Machine-learning estimates for real and hypothetical materials (not simulated directly).

[ML-r2SCAN] a-SiO2/(Ra,Ce)O_x/a-HfO2 (Ra:Ce = 75:25 in the interlayer) (remark: a learned potential made the glass; this method failed a lab check; the HfO2 is largely crystalline): ΔVt = -0.91 V
[ML-r2SCAN] a-SiO2/samarium oxide/a-HfO2 heterostructure (remark: a learned potential made the glass; this method failed a lab check; the HfO2 is largely crystalline): ΔVt = -0.49 V
[ML-r2SCAN] a-SiO2/(Sm,Tc)O_x/a-HfO2 (Sm:Tc = 50:50 in the interlayer) (remark: a learned potential made the glass; this method failed a lab check; the HfO2 is largely crystalline): ΔVt = -0.36 V
[ML-r2SCAN] amorphous SiO2/HfO2 with an oxide layer of 75% Sm and 25% La (remark: a learned potential made the glass; this method failed a lab check; the HfO2 is largely crystalline): ΔVt = -0.54 V